formula	symmetry	theory	remark	result
BiAuZr$_6$	Pm$\bar{3}$, No. 200	ML-DFT (r2SCAN)	-	energy of formation -0.3 eV/atom
Sc$_3$Ho$_2$Se$_2$S$_4$	C2/m, No. 12	ML-DFT (r2SCAN)	4f levels left out	predicted band gap 0.0 eV